A fitted model's guesses for real and hypothetical materials.

When Mg(Al) in ordered Ga0.5Al0.5P [P-4m2] (in the growth that favours it most) is calculated with ML-r2SCAN with HSE06 band edges (remark: further charges may be stable), the formation energy with the Fermi level at midgap is 0.58 eV.
When the SrSnO3/K0.5Ag0.5Ta0.75Sb0.25O3 interface, (001) orientation, at the in-plane lattice constant of SrZrO3 is calculated with an ML model of a dielectric-dependent hybrid + SOC (remark: this method failed a lab check), the conduction band offset ΔEc (positive if lower in the first layer) is 0.20 eV.
When CrO3 [P21/m] is calculated with ML-r2SCAN+U, the incompressibility is 22.9 GPa.
When Ho in dilute solid solution in Pd [Fm-3m] is calculated with ML-r²SCAN, the solution energy referenced to the solute's elemental chemical potential is -3.54 eV.
We ran ML-r2SCAN+U on RbLiPuO3 [Pnma] and found that its incompressibility is 68 GPa.
When the Ac2AlBiO6(001) surface [C2] (from the bulk band edges) is calculated with ML-r²SCAN, the ionisation energy is 4.07 eV.
When the Ca2IN(10-11) surface [R-3m] is calculated with ML-r²SCAN, the surface energy is 0.47 J m-2.
We ran ML-HSE06 + SOC on the InGaSb (18.75% In)/ZnCdTe (56.25% Zn) interface, (001) orientation, at the in-plane lattice constant of GaSb (remark: this method failed a lab check) and found that its conduction band offset ΔEc (positive if lower in the first layer) is 0.46 eV.
When Pt and Mo on each other's sites in MoPt15B16 [Cm] (charge: 0) is calculated with ML-r²SCAN, the ΔE for site exchange of a nearby atom pair is 1.80 eV.
When the N–V antisite pair in Ge5N17V3Zn8 [P3c1] (charge: 0) is calculated with ML-r²SCAN, the ΔE for site exchange of a nearby atom pair is 7.43 eV.
When Mg7Mn2O12V3 [Cmmm] is calculated with ML-HSE06, the optical permittivity ε_opt is 3.80.
When AsPSnZn [Cc] is calculated with ML-r2SCAN+rVV10, the E_form is -0.26 eV/atom.
We ran ML-r2SCAN+rVV10 on amorphous Al44Sb34Ge11Te11 (remark: a learned potential made the glass) and found that its Young's modulus E is 56 GPa.
When the AgBi2F12(101) surface [P-1] (from the bulk band edges) is calculated with ML-r2SCAN+rVV10, the ionisation energy is 9.82 eV.
We ran ML-HSE06 + SOC on the InGaAs (50% In)/In0.875Al0.125As0.0625P0.9375 interface, (001) orientation, at the in-plane lattice constant of In0.375Ga0.625As (remark: this method failed a lab check) and found that its valence band offset ΔEv (positive if lower in the second layer) is 0.49 eV.
When Sr(Ag) in AgGaSe2 [I-42d] is calculated with ML-HSE06 (remark: further charges may be stable), the ε(+1/0) − Ev is 1.41 eV.